Estimates only: a machine-learned model predicted what each named method would give, and no value below is a calculation or measurement. Some random noise has been added.

Within ML-estimated HSE06, the complex binding energy (sum of the two neutral formation energies minus that of the neutral pair) for Mo occupying one Ca site immediately neighbouring Li on the Ca sublattice in fluorite CaF2 comes to 7.0 eV.
The ML-estimated HSE06 defect-defect binding energy for a single O vacancy and an interstitial Ru atom side by side in cuprite Cu2O (remark: all defects neutral) is 1.83 eV.
The binding energy (energy released when two neutral defects form a neutral pair) that ML-estimated HSE06 assigns to monoclinic ZrO2 with the Bi-on-O substitution sitting right next to an interstitial S atom is about 2.28 eV.
Note that the ML-estimated HSE06 complex binding energy (sum of the two neutral formation energies minus that of the neutral pair) for a pair of adjacent defects in monolayer MoTe2 comprising the Au adatom and one Sb atom in place of a host Mo atom is 1.00 eV.
This section concerns the S-on-N substitution in the first coordination shell of B at a site normally held by Ga in wurtzite GaN, whose pairing energy (isolated neutral defects minus neutral pair, positive if bound) in ML-estimated HSE06 is about 2.2 eV.
Density functional theory with ML-estimated HSE06 puts the pair dissociation energy (energy needed to split the neutral pair into isolated neutral defects) for the first-neighbour pair formed by one Fe atom in an interstitial position and the Br-on-As substitution in InGaAs2 at 0.30 eV.
We consider the Zn_i defect paired with interstitial Ti at nearest-neighbour distance in cuprite Cu2O, for which the ML-estimated HSE06 binding energy (neutral pair relative to its separate neutral parts, positive if bound) is 1.4 eV.
For the complex binding energy (sum of the two neutral formation energies minus that of the neutral pair) for Cr at a site normally held by Ga paired with interstitial Ni at nearest-neighbour distance in In0.5Ga0.5As, with In and Ga in alternate (001) planes (the real alloy is mostly random), the ML-estimated HSE06 value is 0.79 eV.
The predicted binding energy (separated minus paired, all defects neutral) for the B-on-Ge substitution and C at a site normally held by O on neighbouring sites in quartz-type GeO2, using ML-estimated HSE06, is 2.7 eV.
ML-estimated HSE06 predicts the neutral-pair binding energy (positive when the pair is more stable than its separate neutral parts) for the Te-on-O substitution and Ti at an interstitial site side by side in θ-Al2O3 to be 0.1 eV.
Property: defect-pair binding energy (all species neutral, positive for attraction); system: a defect pair in SiO2 with a single Se atom replacing O next to the Sc_i defect; ML-estimated HSE06 value: 0.0 eV.
For substitutional Ru on the Mo site with the Sb-on-Se substitution as its nearest neighbour in monolayer MoSe2, the neutral binding energy (referenced to the two isolated neutral defects, positive if pairing is favoured) expected from ML-estimated HSE06 is 1.22 eV.
Method: ML-estimated HSE06; property: defect binding energy (pair and separate parts all uncharged, positive means bound); structure: the Sc interstitial adjacent to a vacancy on the Ca sublattice in fluorite CaF2; value: about 12.17 eV.
In the case of one Br atom in place of a host N atom in the first coordination shell of substitutional Ba on the Si site in Si3N4, the binding energy (neutral pair relative to its separate neutral parts, positive if bound) from ML-estimated HSE06 is 7.6 eV.
ML-estimated HSE06 defect binding energy (pair and separate parts all uncharged, positive means bound) for the nearest-neighbour pair of interstitial O and Ru at a site normally held by Zn in zinc-blende ZnS: 3.07 eV.
The entry for the nearest-neighbour configuration of a single Sc atom replacing In and substitutional Ni on the In site in bixbyite In2O3 records the ML-estimated HSE06 neutral-pair binding energy (positive when the pair is more stable than its separate neutral parts) as about -0.2 eV.
At the ML-estimated HSE06 level, the pair binding energy for a single Si atom replacing Zn in the first coordination shell of the Zn monovacancy in ZnTe (remark: all defects neutral) is 3.1 eV.
With exchange and correlation described by ML-estimated HSE06, the pairwise binding energy for an extra S atom between lattice sites immediately neighbouring Li at an interstitial site in zinc-blende GaP (remark: all defects neutral) is 1.3 eV.
